# ML estimates for materials that may not exist (not first-principles results)

Within ML-r2SCAN, Sr$_{3}$Ga (#71) is found to have a ρ$_{0λ}$ product of 28.3 ×10⁻¹⁶ Ω m².